At the ML-r2SCAN level, HoMnGa2Ge in P4/mmm shows a universal elastic anisotropy index of 0.34. At the ML-r2SCAN level, NbHf2Si3 in #71 shows a universal elastic anisotropy index of 0.75. According to ML-r2SCAN, Pt4SeS3 in P-4m2 has a universal elastic anisotropy index of 3.1. According to ML-r2SCAN, Ga4Zr3Mg in #139 has a universal elastic anisotropy index of 0.82. According to ML-r2SCAN+rVV10, Ga4Ba7As9 in #59 has a universal elastic anisotropy index of 0.270. At the ML-r2SCAN level, ZrScSe6 in #6 shows a universal elastic anisotropy index of 2.19. According to ML-r2SCAN+rVV10, La3As2Se in #164 has a universal elastic anisotropy index of 1.18. According to ML-r2SCAN+rVV10, Ga4In8As7P5 in #215 has a universal elastic anisotropy index of 0.57. At the ML-r2SCAN level, Mg2LaCa in #12 shows a universal elastic anisotropy index of 3.1. According to ML-r2SCAN, Ag3Er3Si8 in #71 has a universal elastic anisotropy index of 0.277. According to ML-r2SCAN, W3RuV20Al8 in #115 has a universal elastic anisotropy index of 0.140. At the ML-r2SCAN level, Zn5Mg4Ce in #38 shows a universal elastic anisotropy index of 0.96. According to ML-r2SCAN, Ti2TaGe2 in P4/mbm has a universal elastic anisotropy index of 0.258. At the ML-r2SCAN level, EuIrPt2 in Cmcm shows a universal elastic anisotropy index of 0.42. According to ML-r2SCAN+rVV10, TiIn3O in #44 has a universal elastic anisotropy index of 1.23. At the ML-r2SCAN level, Ru4EuSi4 in #86 shows a universal elastic anisotropy index of 0.274. At the ML-r2SCAN level, CuCeSb in #194 shows a universal elastic anisotropy index of 0.30. According to ML-r2SCAN, Ni2YAsN in #63 has a universal elastic anisotropy index of 0.148. At the ML-r2SCAN level, CuGeS in #31 shows a universal elastic anisotropy index of 0.49. According to ML-r2SCAN, Ir8CuIn3 in #44 has a universal elastic anisotropy index of 0.34. At the ML-r2SCAN level, NiNbTa in #69 shows a universal elastic anisotropy index of 0.258. According to ML-r2SCAN, Ca2AuZn3Al4 in P-4m2 has a universal elastic anisotropy index of 0.240. At the ML-r2SCAN level, ZrLa2O5 in #5 shows a universal elastic anisotropy index of 0.74. According to ML-r2SCAN, Fe13Yb in #226 has a universal elastic anisotropy index of 0.226. At the ML-r2SCAN level, Hf3Ta2Ge in #194 shows a universal elastic anisotropy index of 0.61. According to ML-r2SCAN+rVV10, B4H3CuI2N2 in #11 has a universal elastic anisotropy index of 4.9. According to ML-r2SCAN, Ba3YRh2O9 in P-3m1 has a universal elastic anisotropy index of 0.077. According to ML-r2SCAN, Ga5CoSm in #123 has a universal elastic anisotropy index of 0.083. According to ML-r2SCAN+rVV10, Ba8Rh3Au in R-3m has a universal elastic anisotropy index of 1.96. According to ML-r2SCAN+rVV10, InYBi2O in #148 has a universal elastic anisotropy index of 1.85. According to ML-r2SCAN, Bi2Pt7Pd in #139 has a universal elastic anisotropy index of 0.98. At the ML-r2SCAN level, CuSr2O2F in #166 shows a universal elastic anisotropy index of 1.79.